Surrogate-model predictions

We ran estimated HSE06 on Pd substituting for Si as a nearest neighbour of a single Sn atom replacing Si in diamond cubic Si [Fd-3m] and found that its complex binding energy with E_F at the valence band's top is 0.24 eV. When Si substituting for Hf beside Ca replacing a Hf atom in polar orthorhombic HfO2 is calculated with ML-predicted HSE06, the binding energy for E_F pinned at mid-gap is 0.58 eV. We ran ML-predicted HSE06 on the nearest-neighbour pair of Bi occupying one C site and Mg on the Si sublattice in 4H-SiC and found that its pair binding energy for a Fermi level at the conduction band's bottom is 0.63 eV. We ran surrogate HSE06 on a vacancy of Si next to interstitial Mn in β-Si3N4 [P63/m] and found that its pair binding energy (v_Si(-3) + Mn_i(0) → v_Si–Mn_i(-3)) is 4.36 eV. We ran ML-estimated HSE06 on a complex of P at a site normally held by C and a single Cl atom replacing C at nearest-neighbour separation in diamond (C) and found that its fixed-charge binding energy for Cl_C(-1) + P_C(+1) → Cl_C–P_C(0) is 1.93 eV. We ran estimated HSE06 on a Na interstitial beside Nb in place of one Si atom in low quartz (SiO2) and found that its binding energy for Nb_Si(-1) + Na_i(+1) → Nb_Si–Na_i(0) is 1.67 eV. When substitutional Ta on the Ga site and Sc occupying one Ga site on neighbouring sites in alpha-GaN is calculated with ML-estimated HSE06, the binding energy evaluated at the valence band's top is 0.17 eV. When N at a site normally held by S paired with the F interstitial at nearest-neighbour distance in molybdenite (MoS2) [P63/mmc] is calculated with surrogate HSE06, the binding energy (positive if they attract) (Fermi level at mid-gap) is -0.14 eV. When Zn on In's site next to interstitial Cu in cubic In2O3 is calculated with ML-predicted HSE06, the binding energy (Fermi level at mid-gap) is 1.54 eV. When F on O's site next to Na on Ge's site in rutile GeO2 is calculated with surrogate HSE06, the energy lowering upon pairing, F_O(+1) + Na_Ge(-3) → F_O–Na_Ge(-2) is 2.01 eV. We ran ML-predicted HSE06 on the Re-on-Al substitution as a nearest neighbour of substitutional Ca on the Al site in α-Al2O3 and found that its pair binding energy at total charge -3 is -0.55 eV. We ran estimated HSE06 on the nearest-neighbour pair of Y occupying one B site and B on the N sublattice in bulk hexagonal BN and found that its binding energy (attraction positive) for B_N(0) + Y_B(+1) → B_N–Y_B(+1) is 2.3 eV. When the Fe interstitial next to Ga at a site normally held by Si in zinc-blende SiGe [F-43m] (an ordered alloy) is calculated with estimated HSE06, the binding energy in the neutral charge state is 0.92 eV. We ran estimated HSE06 on Nb on Al's site next to S on N's site in wurtzite AlN and found that its binding energy associated with Nb_Al(0) + S_N(0) → Nb_Al–S_N(0) is 1.24 eV. When substitutional Ca on the Si site next to substitutional Mg on the Zr site in ZrSiO4 [I41/amd] is calculated with ML-estimated HSE06, the binding energy (positive if they attract) (between neutral defects) is 2 eV. When the Hf_Zr-Re_Zr complex in monoclinic ZrO2 is calculated with ML-HSE06, the complex binding energy, Hf_Zr(0) + Re_Zr(-2) → Hf_Zr–Re_Zr(-2) is 0.01 eV. We ran ML-predicted HSE06 on a complex of Be substituting for Sn and Y replacing a Sn atom in tetragonal SnO and found that its stabilization energy of the pair in Be_Sn(0) + Y_Sn(+1) → Be_Sn–Y_Sn(+1) is 0.32 eV. We ran ML-estimated HSE06 on F on O's site next to Ta on Sc's site in cubic Sc2O3 [Ia-3] and found that its energy lowering upon pairing, F_O(0) + Ta_Sc(0) → F_O–Ta_Sc(0) is 0.49 eV. When the Al_In-C_i complex in zinc-blende InP [F-43m] is calculated with ML-estimated HSE06, the complex binding energy, Al_In(0) + C_i(0) → Al_In–C_i(0) is 0.49 eV.